We used a machine-learned model to estimate what the named method would give for every value below; these are not calculations or measurements. Some random noise has been added.

For the P-on-W substitution adjacent to one Br atom in place of a host S atom in bulk 2H-WS2, we find the ML-predicted HSE06 defect-pair binding energy (all species neutral, positive for attraction) to be 2.1 eV.
At the ML-predicted HSE06 level, the binding energy (energy released when two neutral defects form a neutral pair) for zinc-blende BAs containing an interstitial Ru atom and an interstitial O atom as nearest neighbours is 1.17 eV.
The ML-predicted HSE06 pair stabilization energy (energy saved by combining two neutral defects into a neutral complex) for the first-neighbour pair formed by W substituting for Zn and a vacancy on the Zn sublattice in ZnTe is 2.5 eV.
ML-predicted HSE06 pair binding energy (energy of the isolated neutral defects minus that of the neutral pair) for GaSb (F-43m) containing interstitial W and the Zr-on-Ga substitution as nearest neighbours: 1.60 eV.
The predicted neutral-state binding energy for Pd occupying one Si site immediately neighbouring Ca occupying one Si site in 3C-SiC, using ML-predicted HSE06, is 0.54 eV.
Applied to one Sn atom in place of a host Al atom directly beside the W_i defect in θ-Al2O3, ML-predicted HSE06 gives the defect binding energy (pair and separate parts all uncharged, positive means bound) as 0.48 eV.
For reference, the ML-predicted HSE06 binding energy for the 1NN complex of the Ag-on-Mo substitution with Sr on the Mo sublattice in monolayer MoS2 (remark: all defects neutral) is 0.6 eV.
For reference, the ML-predicted HSE06 neutral-pair binding energy (positive when the pair is more stable than its separate neutral parts) for the nearest-neighbour configuration of B at an interstitial site and the Te_N substitutional defect in GaN (P63mc) is about -0.38 eV.
According to ML-predicted HSE06, the binding energy (separated minus paired, all defects neutral) for Cd occupying one Mg site and F at a site normally held by O side by side in rock-salt MgO equals about 1.43 eV.
According to ML-predicted HSE06, the binding energy (energy released when two neutral defects form a neutral pair) for the nearest-neighbour pair of Pd occupying one Al site and Sc on the Al sublattice in zinc-blende AlAs equals about 1.2 eV.
Applied to a single La vacancy with substitutional Sb on the Al site as its nearest neighbour in LaAlO3, ML-predicted HSE06 gives the association energy (energy released on pairing, with all species neutral) as about 5.9 eV.
Question: For the Bi_Se substitutional defect and a single Cl adatom in adjacent positions in the monolayer MoSe2 lattice, what is the binding energy (neutral pair relative to its separate neutral parts, positive if bound) in ML-predicted HSE06? Answer: 0.7 eV.
When an extra H atom between lattice sites as a nearest neighbour of the C_Al substitutional defect in LaAlO3 (remark: all defects neutral) is treated with ML-predicted HSE06, the pair binding energy is 3.1 eV.
The ML-predicted HSE06 complex binding energy (sum of the two neutral formation energies minus that of the neutral pair) for SnO (P4/nmm) with the Ti interstitial sitting right next to one Pd atom in place of a host Sn atom is about 3.10 eV.
For one Cl atom in an interstitial position taken up by the V_W defect in bulk 2H-WSe2 (remark: all defects neutral), the defect-pair binding energy at the ML-predicted HSE06 level of theory is 0.5 eV.
